Formula, Space group, Method, Young's modulus [GPa]
orthorhombic Ta3WRh4, "Pmmm, orthorhombic", ML-r²SCAN, 293
trigonal Ni2Al2Ge2O9, "P-3c1, trigonal", ML-r2SCAN+U, 310
tetragonal KHf2Sb3As4, "I4/m, tetragonal", ML-r2SCAN+rVV10, 50
Hf3TiNiS8, P63/mmc, ML-r2SCAN+rVV10, 108